These calculated values have been blurred a little, so none is exact.

As for interstitial Cl at the In0.5Ga0.5As/InP(001) interface (1.43×10¹⁴ per cm²) (remark: a nearly equal site gives another shift), the interfacial segregation energy relative to bulk In0.5Ga0.5As with approximate HSE06 comes out at about 0.1 eV.
According to approximate r2SCAN+rVV10 with HSE06 band edges, the conduction band offset of SiC with respect to CoSb3 for silicon carbide (110) (F-43m) on a cubic cobalt triantimonide (110) substrate equals about -0.26 eV.
For the energy change on segregation from the bulk for the gallium impurity occupying silicon site 3 in plane 5, surrounded by 4 Si, at an amorphous Ti0.50Si0.50 contact on silicon (sample 8), the approximate r2SCAN (VASP, relaxed) value is about -0.21 eV.
Approximate HSE06 | a Ti–Mg defect pair (Ti_Hf–Mg_Hf) in ferroelectric orthorhombic hafnium oxide | metastable trap depth Ec − Et (-/2-) | 5.66 eV
